formula & symmetry & functional & remark & result \\
\hline
amorphous SiO2/HfO2 with an oxide layer of Nb & - & ML-r2SCAN & a learned potential made the glass; this method failed a lab check; the HfO2 is largely crystalline & gate threshold voltage shift -0.238 V \\
orthorhombic Ca$_{5}$Nb$_{5}$As$_{3}$P$_{2}$O$_{30}$ & Fdd2 & ML-HSE06 & - & predicted band gap 4.27 eV \\